Surrogate-model predictions (not simulated directly)

According to ML-r2SCAN meta-GGA, the (001) facet of Ta4Ba5O15 (P2_1/m, monoclinic) (from the bulk band edges) has an ionization energy of 4.9 eV. At the ML-HSE06 hybrid DFT level, the (01-1) facet of LiTaO3 (lithium tantalate) (P-1, triclinic) (from the bulk band edges) shows an ionization energy of 8.6 eV. According to ML-r2SCAN meta-GGA, the (100) facet of Bi3S5 (C2/m, monoclinic) (from the bulk band edges) has an ionization energy of 5.4 eV. At the ML-HSE06 hybrid DFT level, the (001) facet of NbSrF7 (P2_1/m, monoclinic) (from the bulk band edges) shows an ionization energy of 11.3 eV. According to ML-HSE06 hybrid DFT, the (110) surface of Ca4BiSbO (I4mm) (from the bulk band edges) has an ionization energy of 2.7 eV. At the ML-r2SCAN meta-GGA level, the (001) facet of CO2 (carbon dioxide) (Amm2, orthorhombic) (from the bulk band edges) shows an ionization energy of 8.9 eV. According to ML-r²SCAN+U, the (10-11) facet of MoMgF6 (R-3, rhombohedral) (from the bulk band edges) has an ionization energy of 7.9 eV. According to ML-HSE06 hybrid DFT, the (010) facet of Ba2SiTe2S2 (P2_1/m, monoclinic) (from the bulk band edges) has an ionization energy of 5.4 eV. At the ML-HSE06 hybrid DFT level, the (001) facet of Zn3Mn2PoS4 (I-4m2, tetragonal) (from the bulk band edges) shows an ionization energy of 6.0 eV. At the ML-r²SCAN+rVV10 level, the (0001) facet of GeBr2 (germanium dibromide) (P-3m1, trigonal) (from the bulk band edges) shows an ionization energy of 6.3 eV. According to ML-r2SCAN meta-GGA, the (011) surface of GdAl23ZrSi5O48 (Pm) (from the bulk band edges) has an ionization energy of 8.0 eV. At the ML-HSE06 hybrid DFT level, the (2-1-11) facet of Ra3Si6O12N2 (P-3, trigonal) (from the bulk band edges) shows an ionization energy of 7.3 eV. According to ML-HSE06 hybrid DFT, the (101) facet of GaBi3OS5 (Pnma, orthorhombic) (from the bulk band edges) has an ionization energy of 6.1 eV. According to ML-r²SCAN+rVV10, the (111) facet of K2TiBr6 (potassium hexabromotitanate) (Fm-3m, cubic) (from the bulk band edges) has an ionization energy of 6.5 eV. According to ML-HSE06 hybrid DFT, the (001) facet of Bi3AsS6 (P2_1/m, monoclinic) (from the bulk band edges) has an ionization energy of 6.0 eV. At the ML-r2SCAN meta-GGA level, the (110) facet of Si7As5 (P2/m, monoclinic) (from the bulk band edges) shows an ionization energy of 5.2 eV. According to ML-HSE06 hybrid DFT, the (331) facet of VAlSr2O6 (Fm-3m, cubic) (from the bulk band edges) has an ionization energy of 7.0 eV. At the ML-HSE06 hybrid DFT level, the (10-17) surface of LuScN2 (R-3m) (from the bulk band edges) shows an ionization energy of 3.5 eV. According to ML-r2SCAN meta-GGA, the (110) facet of W2InRbO8 (C2/c, monoclinic) (from the bulk band edges) has an ionization energy of 7.4 eV. At the ML-r2SCAN meta-GGA level, the (120) facet of PtGa2O4 (Ama2, orthorhombic) (from the bulk band edges) shows an ionization energy of 6.3 eV. According to ML-r2SCAN meta-GGA, the (100) facet of LaScO3 (lanthanum scandate) (Pnma, orthorhombic) (from the bulk band edges) has an ionization energy of 6.2 eV. According to ML-HSE06 hybrid DFT, the (201) facet of RbB3O5 (rubidium triborate) (P2_12_12_1, orthorhombic) (from the bulk band edges) has an ionization energy of 7.8 eV. According to ML-HSE06 hybrid DFT, the (01-1) facet of Sc2Mg2Ca4Si2O13 (P-1, triclinic) (from the bulk band edges) has an ionization energy of 6.8 eV. According to ML-HSE06 hybrid DFT, the (100) surface of Sr4Al(CN2)N3 (P21/c) (from the bulk band edges) has an ionization energy of 3.7 eV.